Machine-learning estimates for possibly hypothetical materials:

compound & functional & remark & ideal work of separation [J/m^2] \\
\hline
MgF$_2$(100) [P4$_2$/mnm]/Cu(111) [Fm-3m] junction & ML-r²SCAN+rVV10 & this method failed a lab check & 0.59 \\
Cr$_2$O$_3$(01-12) [R-3c]/CdAs$_2$(110) [I4$_1$22] junction & ML-r²SCAN+rVV10 & this method failed a lab check & 0.79 \\